Machine-learning estimates, not calculations

Task: estimate the ML-predicted r²SCAN+rVV10 result for Al3Sc(111) on LiTaO3(11−20) (lithium niobate structure) (remark: this method failed a lab check: a work of adhesion's change between two substrates).
Answer: separation work 1.5 J/m^2

Q: What does ML-predicted r²SCAN+rVV10 give for cubic Li2Se(111) with a hexagonal LaCu2(0001) overlayer (remark: this method failed a lab check: work of separation)?
A: The ideal work of separation (W_sep) is 0.9 J/m^2.

Q: What does ML-predicted r²SCAN+rVV10 give for cubic CuI(111)B with a bct In(101) overlayer (remark: this method failed a lab check: work of separation)?
A: The ideal work of separation (W_sep) is 0.5 J/m^2.

Q: What does ML-predicted r²SCAN+rVV10 give for orthorhombic GeAsSe(001) with a cubic Mo3Si(100) overlayer (remark: this method failed a lab check: work of separation)?
A: The ideal work of separation (W_sep) is 2.1 J/m^2.

Q: What does ML-predicted r²SCAN+rVV10 give for cubic CoAl2O4(111) with a hexagonal Hf(0001) overlayer (remark: this method failed a lab check: work of separation)?
A: The ideal work of separation (W_sep) is 2.7 J/m^2.

Q: What does ML-predicted r²SCAN+rVV10 give for cubic YH2(110) with a body-centered cubic Mo(100) overlayer?
A: The ideal work of separation (W_sep) is 2.3 J/m^2.

Q: What does ML-predicted r²SCAN+rVV10 give for tetragonal Ba2ZrO4(001) with a tetragonal AgGaS2(101) overlayer?
A: The ideal work of separation (W_sep) is 0.9 J/m^2.

Task: estimate the ML-predicted r²SCAN+rVV10 result for cubic ZnGa2O4(111) with a hexagonal Zr(0001) overlayer (remark: this method failed a lab check: work of separation).
Answer: ideal work of separation (W_sep) 4 J/m^2

Q: What does ML-predicted r²SCAN+rVV10 give for CsCl-type YbPd(110) with an orthorhombic Ta5B6(010) overlayer?
A: The ideal work of separation (W_sep) is 3.7 J/m^2.

Q: What does ML-predicted r²SCAN+rVV10 give for cubic BaSnO3(100) with a tetragonal PrOI(001) overlayer?
A: The ideal work of separation (W_sep) is 0.4 J/m^2.

Q: What does ML-predicted r²SCAN+rVV10 give for pyrochlore La2Sn2O7(100) with an orthorhombic La3TaO7(100) overlayer?
A: The ideal work of separation (W_sep) is 3.5 J/m^2.

Task: estimate the ML-predicted r²SCAN+rVV10 result for tetragonal BaSrTi2O6(110) [perovskite (100)] with a CuAu-I-type MnPt(001) overlayer (remark: this method failed a lab check: work of separation).
Answer: ideal work of separation (W_sep) 2.5 J/m^2

Q: What does ML-predicted r²SCAN+rVV10 give for P63/mmc NiSb(10-10) on R-3m Sr3P2O8(01-15) (remark: this method failed a lab check: work of separation)?
A: The ideal work of separation (W_sep) is 0.4 J/m^2.

Task: estimate the ML-predicted r²SCAN+rVV10 result for rhombohedral Ba2NF(0001) with a cubic Si(111) overlayer.
Answer: ideal work of separation (W_sep) 1.5 J/m^2

Task: estimate the ML-predicted r²SCAN+rVV10 result for α-CaF2(111) with a face-centered cubic Rh(110) overlayer (remark: this method failed a lab check: work of separation).
Answer: ideal work of separation (W_sep) 0.6 J/m^2

Q: What does ML-predicted r²SCAN+rVV10 give for R-3 MgTiO3(10-14) on Fm-3m RbI(110)?
A: The ideal work of separation (W_sep) is 0.6 J/m^2.

Q: What does ML-predicted r²SCAN+rVV10 give for stannite-type Ag2ZnSnS4(001) with an orthorhombic ZrPtGe(100) overlayer (remark: this method failed a lab check: work of separation)?
A: The ideal work of separation (W_sep) is 3.3 J/m^2.

Task: estimate the ML-predicted r²SCAN+rVV10 result for cubic Ti2C(100) with a MgCu2-type YPt2(100) overlayer.
Answer: ideal work of separation (W_sep) 3.2 J/m^2

Q: What does ML-predicted r²SCAN+rVV10 give for hexagonal Cr2AlC(0001) with a cubic Ni3Ge(111) overlayer?
A: The ideal work of separation (W_sep) is 4.8 J/m^2.

Q: What does ML-predicted r²SCAN+rVV10 give for tetragonal ZrAl3(001) with a tetragonal MnGa(001) overlayer?
A: The ideal work of separation (W_sep) is 4 J/m^2.

Task: estimate the ML-predicted r²SCAN+rVV10 result for anti-ThCr2Si2-type Gd2BiO2(103) with a rhombohedral PdCoO2(01-12) overlayer.
Answer: ideal work of separation (W_sep) 1.9 J/m^2

Q: What does ML-predicted r²SCAN+rVV10 give for orthorhombic Si2N2O(110) with a chalcopyrite CuBS2(101) overlayer?
A: The ideal work of separation (W_sep) is 1.1 J/m^2.

Q: What does ML-predicted r²SCAN+rVV10 give for a Pt(001)/BaO-terminated cubic perovskite-type BaSnO3(001) stack (remark: this method failed a lab check: a work of adhesion's change between two substrates)?
A: The separation work is 1.2 J/m^2.

Q: What does ML-predicted r²SCAN+rVV10 give for tetragonal Hf3Te2(001) with a cubic Cu3Au(111) overlayer?
A: The ideal work of separation (W_sep) is 0.7 J/m^2.